- tetragonal Y4ZnSiAu2S10(1 1 0) slab (space group I-4), from the bulk band edges: ML-DFT-HSE06 ionisation energy 6.17 eV
- rhombohedral Sr2RhRuO6(10-14) slab (space group R-3), from the bulk band edges: ML-DFT-r2SCAN ionisation energy 5.36 eV
- MgW2O7 (space group P21/c), (001) surface, from the bulk band edges: ML-DFT-r2SCAN ionisation energy 8.51 eV
- monoclinic Na2OsO5(3 3 -1) slab (space group Cc), from the bulk band edges: ML-r2SCAN+U ionisation energy 6.38 eV
- trigonal Ca5Ta4O15(10-10) slab (space group P-3c1), from the bulk band edges: ML-DFT-HSE06 ionisation energy 6.99 eV
- orthorhombic La4N2Te3(0 0 1) slab (space group Pnma), from the bulk band edges: ML-r2SCAN+rVV10 ionisation energy 4.56 eV
- rhombohedral NaYS2(01-12) slab (space group R-3m), from the bulk band edges: ML-DFT-HSE06 ionisation energy 6.19 eV
- BaBi6O4(PO4)4 (space group P-1), (1-10) surface, from the bulk band edges: ML-DFT-HSE06 ionisation energy 7.13 eV
- tetragonal Rb4Ru2OCl10(1 0 1) slab (space group I4/mmm), from the bulk band edges: ML-DFT-HSE06 ionisation energy 6.27 eV
- orthorhombic Y3InS6(0 1 0) slab (space group P21212), from the bulk band edges: ML-DFT-HSE06 ionisation energy 6.92 eV
- monoclinic Bi2Ge2O7(0 1 0) slab (space group C2/m), from the bulk band edges: ML-DFT-r2SCAN ionisation energy 5.64 eV
- orthorhombic TlCdCl3(1 0 0) slab (space group Pnma), from the bulk band edges: ML-DFT-HSE06 ionisation energy 7.31 eV